ML estimates for real and hypothetical materials (not calculations).

We ran ML-r2SCAN on La<sub>10</sub>Mn<sub>5</sub>Cu<sub>2</sub>Bi<sub>5</sub>Pt<sub>2</sub> [P4/mmm] and found that its ħω_p (intraband, unscreened) is 1.84 eV.
When BaB<sub>4</sub>Sn<sub>6</sub> [I-42m] is calculated with ML-r2SCAN, the ħω_p (intraband, unscreened) is 2.72 eV.
When Sr<sub>2</sub>Au<sub>6</sub>Sn [Fm-3m] is calculated with ML-r2SCAN, the ħω_p (intraband, unscreened) is 5.30 eV.
When Y8P3NSe3 [R-3m] is calculated with ML-r2SCAN, the ħω_p (intraband, unscreened) is 2.85 eV.